Approximate values: calculated results with some random noise added.

The energy of the highest-lying transition state in which the impurity atom moves for vacancy-assisted diffusion of substitutional S on O sites in rhombohedral AlLaO3 (R-3c, no. 167, charge state +2), according to approximate DFT-r2SCAN, is 1.15 eV.
For C on O's site next to Nb on Zr's site in monoclinic ZrO2 (P21/c), the pairing energy for neutral defects (positive = bound) expected from approximate DFT-HSE06 is about 1.8 eV.
The short answer is that the approximate DFT-HSE06 pairing energy for Ta_Hf^{+1} + H_i^{+1} → (Ta_Hf–H_i)^{+2} (positive = bound) for the (H_i–Ta_Hf) defect complex in ZrHfO4 (Pc, no. 7, alloy with ordered site occupancy) is about 0.17 eV.
The predicted conduction band offset of Mo0.5W0.5S2 with respect to WTeS for a bilayer with Mo0.5W0.5S2 on top of WTeS, using approximate r2SCAN+rVV10 with HSE06 band edges, is 0.4 eV.
System: the monoclinic Ni3Sn4(001)/cuprite Cu2O(110) interface (remark: this method failed a lab check: a barrier's change between two metals on one substrate); functional: approximate r2SCAN+rVV10 with HSE06 band edges; p-type Schottky barrier height: about 0.5 eV.
Checked the approximate r2SCAN+rVV10 with HSE06 band edges valence band offset of AlGa3N4 with respect to SiC for Cm AlGa3N4(010) [wurtzite (11-20)] on 4H SiC(11-20) and got -1.37 eV.
Note on the Si0.75Ge0.25/Si(001) heterostructure with an interfacial Ge or Si atom replaced by As (sheet concentration of 1.69×10¹⁴ atoms/cm²) (remark: the alloy is an ordered stand-in): dopant segregation energy (interface minus Si bulk) with approximate DFT-HSE06 is about -0.03 eV.
Note that the approximate DFT-HSE06 pairing energy for E_F at the CBM (positive = bound) for the (Hf_Si–C_N) defect complex in beta-Si3N4 (remark: some electrons of C_N–Hf_Si(-2) may be the host's own; some electrons of Hf_Si(-2) may be the host's own) is about -1.82 eV.
